Estimates from a network trained on simulations

crystal & functional & shortest distance across [Å] \\
\hline
Ta$_2$Si(101)/Li$_2$O(111) stack & ML-r²SCAN+rVV10 & 2.1 \\